Estimates, from a fitted model

# ML-estimated refractive index; ML-estimated volume per atom [Å^3]
Cu1.92O0.9N0.045As0.135: 2.74 13.04
tetragonal Fe1.05Mn0.009Pb0.001Ti0.96H6S6 [P42/n, no. 86]: 2.28 15.34
Mg2SO5: 1.56 12.00
C2ClMgNa3S6: 1.86 21.9
Cu0.16Ge0.84SO3: 1.71 14.87
SrGeSe3: 2.49 27.6
H2B3NbO8: 1.75 10.23
(NH4)2SeCl6: 1.76 15.01